Estimates, from a fitted model

Columns: ML-estimated band-gap energy [electron volts]; ML-estimated bulk modulus [GPa]; ML-estimated thermal conductivity [W/(m K)]; ML-estimated Debye temperature Θ_D [K]; ML-estimated rigidity [gigapascals]
RbTiBr₃ is 1.86 16.2 0.74 146 8.4
Ag₀.₂₅₇Cr₀.₂₀₁₆Cu₀.₇₆₆In₀.₈₀₆₄Te₁.₉₆₉ is 0.74 39.9 1.20 174 17.1
RbEuGeS₄ is 1.74 26.5 1.26 198 13.0
GaZnSiN₃ is 4.03 203 15.4 676 116
Pt₂HgI₄ is 1.63 24.3 1.36 107 10.0
Ba₄CuRe₂O₁₂ is 1.79 101 1.70 303 43.2
Eu₂Mo₂Se₇ is 0.85 47.5 1.53 195 20.9
TlLiP₂O₄ (P1) is 4.02 25.9 1.77 250 14.8
Hg6Cl3P1.5O0.5 is 2.26 30.2 0.52 115 8.9
Ca₂P₃NO₁₂ is 5.24 55 2.44 434 25.3
GaCO3 is 5.10 117 5.4 559 60
YSr4B3O10 is 6.01 79 1.60 428 40.4
Ca₂Ga₂Sn₂GeH₆ is 1.60 37.8 3.12 309 24.2
Ag₂Ga₂GeTe₆ is 0.87 31.6 0.77 176 16.2
Na2ZrN2 is 2.32 91 7.5 526 64
Cs0.6Rb1.4PtI6 is 1.28 13.5 0.52 106 6.0
KSm₀.₉₇Ce₀.₀₃GeSe₄ is 2.18 23.7 0.87 179 12.9
Ca₀.₀₈Sr₀.₉₂Zn₂Sb₂ is 0.21 47.8 1.80 215 17.9
KAlSe₂ is 3.54 21.9 1.59 191 10.4
K₈RbP₆Ga₃ is 1.57 22.9 1.12 229 11.0
Al₄Cu₂Te₇ is 2.07 43.6 4.32 224 22.4
Sn0.1Ge0.9Se is 1.08 33.6 0.91 213 17.2
BaAlSi₀.₉Sn₀.₁H is 0.64 45.0 3.45 347 33.3
Al₃AgTe₅ is 2.30 38.3 1.43 198 17.9
V0.3Nb1.7PdS5 is 0.61 63 3.27 243 22.4
Zn0.02Sr0.98CaSiSe4 (P21/m) is 3.04 37.9 1.01 230 19.3
NaNi(FN)₄ is 3.78 24.9 1.91 294 14.1
CsDyMnS3 is 2.41 32.7 1.06 210 18.0
NaMnO3 is 1.55 66 3.33 436 34.3
Sr₀.₇Ca₀.₃P₂ is 1.42 44.1 1.53 325 29.5
Ga0.306Al1.02In1.96B0.714P4 is 1.91 85 4.60 375 43.4
CuInSe₁.₉Te₀.₁ is 0.98 55 3.54 223 21.7